At the ML-r²SCAN+rVV10 level, LiBi₂Cl₇ (P-1) shows an electron band mass of 1.24 m0.

At the ML-DFT-r2SCAN level, RbSbP₂O₈ (P-3) shows an electron band mass of 1.17 m0.

According to ML-r²SCAN+rVV10, Rb₃PaSn₂S₆ (C2/m) has an electron band mass of 20.7 m0.

At the ML-r²SCAN+rVV10 level, Ba₂Br₃Cl (P-4m2) shows an electron band mass of 0.58 m0.

According to ML-r²SCAN+rVV10, CsPb₅ScO₁₂ (C2/m) has an electron band mass of 0.37 m0.

According to ML-HSE06 without spin-orbit coupling, over all directions, perovskite-type RbTaO₃ (carriers: electrons) has an electron band mass of 0.44 m0.

According to ML-DFT-r2SCAN, Tl₂Sb₃O(NbO₄)₃ (P-1) has an electron band mass of 1.84 m0.

According to ML-r²SCAN+rVV10, Sr9Li3Ag6IBr26 (Cm) has an electron band mass of 0.40 m0.

At the ML-r²SCAN+rVV10 level, C₄H₁₄Br₂N₂O (C2/c) shows an electron band mass of 1.04 m0.

According to ML-DFT-r2SCAN, Be₄Mg₃H₁₄ (P-62m) has an electron band mass of 0.76 m0.

At the ML-r²SCAN+rVV10 level, PtBr3 (R-3) shows an electron band mass of 1.99 m0.

According to ML-r²SCAN+rVV10, B4SeS3 (Pmn21) has an electron band mass of 0.48 m0.

At the ML-r²SCAN+rVV10 level, C₁₄H₁₄F₂N₂O₄ (P-1) shows an electron band mass of 5.7 m0.

At the ML-DFT-r2SCAN level, Mg₁₆SnSi₇O₃₂ (C2/c) shows an electron band mass of 0.48 m0.

At the ML-r²SCAN+rVV10 level, CuUS₃ (P-42m) shows an electron band mass of 6.2 m0.

At the ML-r²SCAN+rVV10 level, In₂UAt₄F₂ (C2) shows an electron band mass of 13.3 m0.

According to ML-r²SCAN+rVV10, PdGeTeS2 (C2/m) has an electron band mass of 0.45 m0.

According to ML-r²SCAN+rVV10, AlVS₄ (C2/c) has an electron band mass of 2.23 m0.

According to ML-HSE06 with spin-orbit coupling where it matters, over all directions, C14H15NO2 (P-1) has an electron band mass of 5.5 m0.

At the ML-r²SCAN+rVV10 level, Tl₂Cd₅Se₈ (C2/c) shows an electron band mass of 0.119 m0.

According to ML-DFT-r2SCAN, SrCa12Nd2Pd3O22 (R-3c) has an electron band mass of 3.5 m0.

According to ML-DFT-r2SCAN, GaSeF (P4/nmm) has an electron band mass of 0.29 m0.

At the ML-DFT-r2SCAN level, K₅Ge₃P₅C₂O₂₅ (R3m) shows an electron band mass of 0.63 m0.

According to ML-r²SCAN+rVV10, K3ScSe3 (C2/m) has an electron band mass of 2.64 m0.

At the ML-r²SCAN+rVV10 level, Na₃Ba₂PaTe₆ (C2/m) shows an electron band mass of 21.0 m0.

According to ML-r²SCAN+rVV10, BiCuMo₂O₈ (C2/m) has an electron band mass of 1.45 m0.

According to ML-r²SCAN+rVV10, AgScSnSe₃ (Pnma) has an electron band mass of 0.75 m0.

According to ML-r²SCAN+U, Ba4Mn3PdO12 (Cmmm) has an electron band mass of 5.7 m0.

According to ML-r²SCAN+rVV10, LiH₂OsCl₄F₄ (Cm) has an electron band mass of 22.6 m0.

At the ML-r²SCAN+rVV10 level, Rb₂CsAlSb₂ (Ibam) shows an electron band mass of 0.35 m0.

At the ML-r²SCAN+U level, Sr₆Ni₅O₁₅ (P3) shows an electron band mass of 11.7 m0.

At the ML-DFT-r2SCAN level, RbBaNpO₄ (I4mm) shows an electron band mass of 5.0 m0.